Machine-learning estimates, not calculations

With ML-r²SCAN+rVV10, we obtain for the interface between Zr(0001) and ZrSiO₄(101) (remark: this method failed a lab check: a work of adhesion's change between two substrates) a work of separation W_sep of 2.21 J m-2.